Formula	Space group	Method	Result
monoclinic Cs3K2TlF6	No. 12	ML-r2SCAN meta-GGA	effective mass of a hole (m*_h) 5 mₑ
trigonal Li2YBiTe	No. 164	ML-r2SCAN, averaged at 300 K, over all directions	average hole effective mass 0.3 mₑ